{"formula": "zinc gallium indium niobium oxide glass (Zn₀.₃₁Ga₀.₂₄In₀.₂₃Nb₀.₂₂O₁.₅₆₅)", "xc": "ML-DFT-r2SCAN", "remark": "a learned potential made the glass", "static dielectric constant": 16.2}
{"formula": "SmTeF", "sg": "P4/nmm", "case": "(100) facet, from the bulk band edges", "xc": "ML-DFT-HSE06", "remark": "4f levels left out", "ionization energy [eV]": 4.94}
{"formula": "C₈H₁₄O₂N₂", "sg": "P-1", "xc": "ML-DFT-HSE06", "electronic permittivity": 2.43}
{"formula": "CuSiF6·4H2O", "sg": "P21/c", "xc": "ML-r2SCAN+U+rVV10", "energy of formation [eV/atom]": -1.83}
{"formula": "Sc9In3N2", "sg": "P-3m1", "case": "(0001) surface", "xc": "ML-DFT-r2SCAN", "work function [eV]": 3.90}
{"formula": "Sr3Mg2SnBr12", "sg": "P4/mmm", "xc": "ML-DFT-HSE06", "estimated band gap [eV]": 3.56}
{"formula": "TaNi₄Ga₅", "sg": "C2/c", "xc": "ML-DFT-r2SCAN", "bulk modulus [GPa]": 168}
{"formula": "Sc₅Ir₃", "sg": "P-1", "xc": "ML-r2SCAN+rVV10", "energy of formation [eV/atom]": -0.90}
{"formula": "amorphous Sc76Ta24 oxynitride with 12% N", "xc": "ML-r2SCAN+rVV10", "remark": "a learned potential made the glass", "Young's modulus [GPa]": 136}
{"formula": "tetragonal ZrO₂ (100) with a CrB₄ (001) overlayer", "xc": "ML-r2SCAN+rVV10", "remark": "this method failed a lab check", "work of separation [J/m²]": 1.94}
{"formula": "CoAl (110)/CaTiO₃ (001) (orthorhombic perovskite type) interface", "xc": "ML-r2SCAN+rVV10 with HSE06 band edges", "electron barrier [eV]": 0.15}
{"formula": "ZrInGe", "sg": "Pnma", "case": "(102) facet", "xc": "ML-DFT-r2SCAN", "surface energy [J/m2]": 0.98}
{"formula": "film of TiAlN₂ (001) [rock salt (100)] on SiO₂ (112) (I4₁/amd)", "xc": "ML-r2SCAN+rVV10 with HSE06 band edges", "remark": "this method failed a lab check", "electron barrier [eV]": 2.33}
{"formula": "Sn in the Cu matrix (T = 400 K)", "xc": "ML-DFT-r2SCAN", "free energy of segregation to grain boundaries [eV]": -0.63}
{"formula": "UAl4Cu2SbP2Se8", "sg": "I-4m2", "case": "(112) surface, from the bulk band edges", "xc": "ML-r2SCAN+rVV10", "ionization energy [eV]": 4.98}
{"formula": "Pm-3m HfIr3(110) on Ima2 Ca2Ga2O5(010)", "xc": "ML-r2SCAN+rVV10 with HSE06 band edges", "remark": "this method failed a lab check", "electron barrier [eV]": 0.99}
{"formula": "TiW₂O₆", "sg": "P4₂/mnm", "case": "(110) facet", "xc": "ML-r2SCAN+U+rVV10", "ionization energy [eV]": 5.26}
{"formula": "HgGa₂Se₃", "sg": "C2/m", "xc": "ML-HSE06 with spin-orbit coupling where it matters, averaged at 300 K, over all directions", "mean hole mass in HSE06 [mₑ]": 0.60}
{"formula": "CaSnO3/Ba0.5Ca0.5Sn0.75Ti0.25O3 on SrTiO3(001)", "xc": "an ML model of a dielectric-dependent hybrid + spin-orbit coupling", "remark": "this method failed a lab check", "hole barrier from the first layer into the second [eV]": -0.26}
{"formula": "film of crystalline Au₃Lu on amorphous ZrO₂", "xc": "ML-DFT-r2SCAN", "remark": "a learned potential made the glass", "unrelaxed work of separation [J/m²]": 2.32}
{"formula": "Mg₂CdZnTe₄", "sg": "I-42m", "xc": "ML-HSE06 with spin-orbit coupling", "estimated band gap [eV]": 2.28}
{"formula": "CaMnSiO4", "sg": "Cmcm", "case": "(131) surface, from the bulk band edges", "xc": "ML-DFT-r2SCAN", "ionization energy [eV]": 5.15}
{"formula": "Ba₅Ca₇Y₇Ga₁₂Ge₈", "sg": "Pm", "xc": "ML-DFT-r2SCAN", "bulk modulus [GPa]": 49.1}
{"formula": "SrLi₂O₂", "sg": "I4₁/amd", "xc": "ML-DFT-r2SCAN", "hole mass [m_e]": 2.40}
{"formula": "Be₂AlGa₁₅Ni₆Sn₈As₃₂", "sg": "I-4", "xc": "ML-r2SCANh", "energy of formation [eV/atom]": -0.30}
{"formula": "NaTa₀.₅Sb₀.₅O₃/Sr₀.₅Pb₀.₅Hf₀.₂₅Ti₀.₇₅O₃ interface, (001) orientation, at the in-plane lattice constant of CaSn₀.₂₅Ti₀.₇₅O₃", "xc": "an ML model of a dielectric-dependent hybrid + spin-orbit coupling", "remark": "this method failed a lab check", "electron barrier from the first layer into the second [eV]": -1.07}
{"formula": "La₂OSeH₂", "sg": "P6₃/m", "case": "for T = 300 K", "xc": "ML-DFT-r2SCAN", "isotopically pure lattice thermal conductivity [W/(m K)]": 6.8}
{"formula": "Rb₂PtAs₄Se₈", "sg": "P-1", "case": "temperature: 300", "xc": "ML-r2SCAN+rVV10", "mean lattice thermal conductivity with one isotope of each element at 300 K by the Boltzmann equation in r2SCAN [W/(m K)]": 0.47}
{"formula": "Th₂TiFeSn₂As₆O₂₄", "sg": "P2₁/m", "xc": "ML-DFT-HSE06", "estimated band gap [eV]": 2.52}
{"formula": "Ca₂SnO₄ (010) with a NaAlF₄ (010) overlayer", "xc": "ML-r2SCAN+rVV10", "remark": "this method failed a lab check", "work of separation [J/m²]": 0.75}
{"formula": "Cd (0001)/Ta₃N₅ (011) (pseudobrookite type) interface", "xc": "ML-r2SCAN+rVV10 with HSE06 band edges", "electron barrier [eV]": -0.03}
{"formula": "MgHfF₆", "sg": "R-3", "xc": "ML-DFT-HSE06", "electronic permittivity": 1.96}